According to ML-r²SCAN+rVV10 with HSE06 band edges, the orthorhombic perovskite KNbO3(010)/tetragonal ZnSiAs2(101) heterojunction, coincidence cell 2 has an E_c(KNbO3) - E_c(ZnSiAs2) of -1.59 eV.
At the ML-r²SCAN level, TaV4In2C6 [C2/m] shows a DOS(E_F) of 0.415 per eV per atom.
At the ML-HSE06 level, BaRhS2 [P4/nmm] shows a predicted E_g (with SOC) of 0.02 eV.
According to ML-r²SCAN, Ga29Mn6 [P-1] has a ratio of bulk to shear moduli (K/G) of 1.61.